Estimates for ideal, clean interfaces

SrS(100) [Fm-3m]/PbTiO3(110) [Pm-3m] by ML-estimated r²SCAN+rVV10 -> work of separation 0.85 J/m²
YSi2(11-20) [P6/mmm]/IrSi(010) [Pnma] by ML-estimated r²SCAN+rVV10 -> work of separation 2.61 J/m²
Pd(100) [Fm-3m]/Th(111) [Fm-3m] by ML-estimated r²SCAN+rVV10 -> work of separation 4.81 J/m²
Pnma GeSe(100) on F-43m YNiBi(110) by ML-estimated r²SCAN+rVV10 -> work of separation 1 J/m²
In(001) [I4/mmm]/MoB(001) [I41/amd] by ML-estimated r²SCAN+rVV10 -> work of separation 1.93 J/m²
PtAl(110) [P213]/YPt3(100) [Pm-3m] by ML-estimated r²SCAN+rVV10 -> work of separation 3.98 J/m²
V(110) deposited on WSi2(001) by ML-estimated r²SCAN+rVV10 (remark: this method has passed no lab check, and failed one on pairs that react) -> work of separation 4.81 J/m²
PtCoO2(0001) [R-3m]/CrO2(100) [P42/mnm] by ML-estimated r²SCAN+rVV10 -> work of separation 2.74 J/m²